Output of a DFT surrogate for materials that may not exist (not calculations):

## tungsten disulfide [P6<sub>3</sub>/mmc], S-site Ge (GeS)
an ML model of the study of a defect (r²SCAN+rVV10, against HSE06's band edges) results
remark: further charges may be stable
defect formation enthalpy at mid-gap E<sub>F</sub> under the growth conditions most favourable to the defect: 1.83 eV

## N<sub>3</sub>Sc<sub>2</sub>Y [P-3m1], interstitial H atom (H<sub>i</sub>)
ML-HSE06 results
remark: further charges may be stable
(+/0) CTL above the VBM: 0.91 eV

## K0.5Na0.5TaO3/SrSnO3 on BaSn0.5Ge0.5O3(001)
an ML model of a dielectric-dependent hybrid + spin-orbit coupling results
remark: this method failed a lab check
valence-band offset (K<sub>0.5</sub>Na<sub>0.5</sub>TaO<sub>3</sub> minus SrSnO<sub>3</sub>): 0.51 eV

## Cs3Cd2In5PbCl18 [P-1]
ML-r²SCAN+rVV10 results
valence-band hole effective mass: 5.0 m0

## H<sub>24</sub>Pt<sub>2</sub>Rh<sub>7</sub>Sb [R3m], (12-32) slab
ML-r²SCAN+rVV10 results
surface energy σ: 0.64 J/m^2

## Au (001) on top of Ti<sub>2</sub>N (111)
ML-r²SCAN+rVV10 results
remark: this method failed a lab check
separation work: 2.93 J/m^2

## Ac<sub>2</sub>BaCoS<sub>5</sub> [I4/mcm], (211) slab, from the bulk band edges
ML-HSE06 results
VBM depth below vacuum: 5.66 eV

## CaAl2O4 [P21/c], (100) surface
ML-r2SCAN results
VBM depth below vacuum: 5.43 eV

## Pd<sub>2</sub>SnY<sub>2</sub> [C2/c], (10-1) slab
ML-r2SCAN results
DFT-r2SCAN adsorption energy of atomic carbon: 2.54 eV

## AlAuTe<sub>2</sub> [Ibam], Al-site Mg (MgAl)
ML-HSE06 results
remark: further charges may be stable
(0/-) CTL above the VBM: 0.04 eV

## amorphous MgAlOxNy (Mg:Al = 57:43, O:N = 71:29)
ML-r2SCAN results
remark: a learned potential made the glass
predicted bandgap energy with band tails included: 2.53 eV

## CdMg<sub>5</sub>S<sub>3</sub>Se<sub>3</sub> [P1]
ML-HSE06 results
predicted E<sub>gap</sub>: 3.52 eV